{"compound": "Ba2Zn17", "space_group": "R-3m", "system": "(10-17) surface", "method": "ML-RPBE", "ΔE_H (RPBE) [eV]": 0.0}
{"compound": "orthorhombic CaGa2S4", "space_group": "Fddd, no. 70", "system": "(112) face", "method": "an ML model of the study of adsorption in HSE06+D4 (starting from r²SCAN's structures)", "N adsorption energy (HSE06+D4) [eV]": 1.9}
{"compound": "orthorhombic ordered Mg0.8Cd0.2O", "space_group": "Immm, no. 71", "system": "(107) face", "method": "an ML model of the study of adsorption in HSE06+D4 (starting from r²SCAN's structures)", "H adsorption energy (HSE06+D4) [eV]": 0.5}
{"compound": "monoclinic HfTeO5", "space_group": "C2/c, no. 15", "system": "(11-2) face", "method": "an ML model of the study of adsorption in HSE06+D4 (starting from r²SCAN's structures)", "adsorption energy E_ads of H2O calculated using HSE06 with the D4 dispersion correction [eV]": -1.4}
{"compound": "tetragonal MgAl2O4", "space_group": "P4_122, no. 91", "system": "(100) face", "method": "ML-RPBE", "ΔE_O (RPBE) [eV]": 2.0}
{"compound": "trigonal Ni7LaAl4", "space_group": "P-3m1, no. 164", "system": "(0001) face", "method": "ML-RPBE", "ΔE_H (RPBE) [eV]": -0.6}
{"compound": "monoclinic Sc6GeS3", "space_group": "P2_1/m, no. 11", "system": "(100) face", "method": "an ML model of the study of adsorption in HSE06+D4 (starting from r²SCAN+rVV10's structures)", "S adsorption energy (HSE06+D4) [eV]": -3.8}
{"compound": "hexagonal BaGa8Cu3Si3Ag2", "space_group": "P-62m, no. 189", "system": "(11-21) face", "method": "an ML model of the study of adsorption in HSE06+D4 (starting from r²SCAN's structures)", "O adsorption energy (HSE06+D4) [eV]": -0.9}